Machine-learning estimates, not calculations

The Pd–Ti complex (Pd_C–Ti_Si) in 4H-silicon carbide [P63mc, no. 186] was studied in surrogate HSE, where its pair binding energy (Fermi level at the conduction band minimum, energy released on pairing) equals 0.73 eV.
Within ML-estimated HSE, the As–Ti complex (As_N–Ti_Ga) in GaN (gallium nitride) is found to have a pair binding energy ((As_N-Ti_Ga)^× formed from As_N^× + Ti_Ga^×, energy released on pairing) of 0.29 eV.
The I–W complex (I_N–W_B) in h-boron nitride [P63/mmc, no. 194] was studied in surrogate HSE, where its pair binding energy (Fermi level at the valence band maximum, energy released on pairing) equals -2.67 eV.